Estimated by a model fitted to DFT

estimated HSE06 run on m-HfO2, extra Fe atom between lattice sites adjacent to interstitial Ni finished: binding energy (positive if they attract) (Fermi level at the conduction band's bottom) = 0.32 eV
estimated HSE06 run on 4H-SiC, Ge on Si's site next to Sr on C's site finished: pair binding energy at total charge +4 = 0.27 eV
surrogate HSE06 run on diamond-cubic Ge, Ga on Ge's site next to Sb on Ge's site finished: binding energy for E_F pinned at mid-gap = 0.44 eV
ML-estimated HSE06 run on wurtzite AlN, Re replacing an Al atom beside Fe in place of one Al atom finished: charge-conserving binding energy for Fe_Al(0) + Re_Al(+2) → Fe_Al–Re_Al(+2) = 0.03 eV
surrogate HSE06 run on wurtzite BeO, P on Be's site next to Y on Be's site finished: binding energy (attraction positive) for P_Be(+3) + Y_Be(+1) → P_Be–Y_Be(+4) = -1.89 eV
ML-HSE06 run on diamond, Ga_C-Pd_C complex finished: fixed-charge binding energy (q = -2) = -0.52 eV
estimated HSE06 run on alpha-Al2O3 (R-3c), 1NN complex of C occupying one O site with Ba occupying one Al site finished: binding energy, neutral complex from neutral partners = 3.53 eV
estimated HSE06 run on cubic GaP, F in place of one P atom paired with a vacant P site finished: complex binding energy, F_P(0) + v_P(+1) → F_P–v_P(+1) = 1.26 eV
estimated HSE06 run on β-Ga2O3, Li_Ga substitution beside a Cl atom occupying an O site finished: charge-neutral pair binding energy = 4.23 eV
ML-HSE06 run on alpha-GaN, C_N-F_N complex finished: fixed-charge binding energy (q = -1) = 0.42 eV
ML-estimated HSE06 run on monoclinic ZrO2 (P21/c), S occupying one O site paired with the F-on-O substitution at nearest-neighbour distance finished: binding energy when E_F lies at mid-gap = 0.23 eV
ML-estimated HSE06 run on diamond cubic Si (Fd-3m), nearest-neighbor pair of interstitial Si and interstitial Mn finished: complex binding energy with E_F at the valence band's top = 0.58 eV
ML-predicted HSE06 run on rutile GeO2, 1NN complex of an interstitial O atom with the Na_Ge substitutional defect finished: Fermi-level-dependent binding energy at the conduction band's bottom = -0.73 eV
ML-estimated HSE06 run on α-quartz SiO2, Sn_Si-V_O pair finished: Fermi-level-dependent binding energy at the conduction band's bottom = 2.14 eV
ML-HSE06 run on rutile TiO2, F on O's site next to P on Ti's site finished: binding energy of the neutral pair = 0.27 eV
surrogate HSE06 run on fluorite CeO2, empty Ce lattice site and an extra F atom between lattice sites on neighbouring sites finished: complex binding energy for total charge -1 = 1.7 eV
surrogate HSE06 run on cuprite Cu2O, La_Cu substitutional defect adjacent to the K_i defect finished: binding energy (positive if they attract) (La_Cu(+1) + K_i(+1) → La_Cu–K_i(+2)) = -0.37 eV
estimated HSE06 run on hafnon, HfSiO4, complex of one Sc atom in place of a host Hf atom and substitutional Al on the Hf site at nearest-neighbour separation finished: binding energy associated with Al_Hf(+1) + Sc_Hf(0) → Al_Hf–Sc_Hf(+1) = 0.69 eV
estimated HSE06 run on HfZrO4 (Pc), substitutional La on the Zr site next to a vacancy left by a missing Zr atom, an ordered alloy finished: E_B (neutral) = 1.23 eV
surrogate HSE06 run on rock-salt MgO, Cl occupying one O site and Fe at a site normally held by Mg on neighbouring sites finished: energy gain upon Cl_O(+1) + Fe_Mg(-1) → Cl_O–Fe_Mg(0) = 1.01 eV
estimated HSE06 run on zinc-blende ZnSe (F-43m), one Mn atom in place of a host Zn atom in the first coordination shell of an interstitial Cl atom finished: binding energy of the pair in charge state 0 = 0.61 eV
estimated HSE06 run on zinc-blende GaAs, Ag_Ga-Nb_Ga pair finished: pair binding energy at total charge 0 = 0.95 eV
estimated HSE06 run on rutile SnO2, nearest-neighbor pair of N substituting for O and C in place of one O atom finished: binding energy (positive if they attract) (between neutral defects) = 2.71 eV
ML-estimated HSE06 run on beta-Si3N4 (P63/m), La on Si's site next to S on N's site finished: charge-conserving binding energy for La_Si(-1) + S_N(-1) → La_Si–S_N(-2) = 0.13 eV